Output of a DFT surrogate for real and hypothetical materials (not first-principles results).

[ML-r2SCAN+rVV10 with HSE06 band edges] CaMg2As2(0001) with a TlCl(100) overlayer: VBO (TlCl relative to CaMg2As2) = -1.9 eV
[ML-r2SCAN+rVV10 with HSE06 band edges] Si2CN4(100) with a RbAlF4(100) overlayer: VBO (RbAlF4 relative to Si2CN4) = -3.4 eV